These calculated values have been blurred a little, so none is exact

At the approximate r2SCAN level, interstitially diffusing Fe [+3] in HfO2 (monoclinic, unpaired electrons: 3) (remark: If the spin changes on the way, to 5 unpaired electrons, the barrier in r2SCAN could be as low as 3.09 eV; If the spin changes on the way, to 5 unpaired electrons, the barrier in HSE06 could be as low as 2.86 eV) shows a migration enthalpy (in all three dimensions) of 3.09 eV.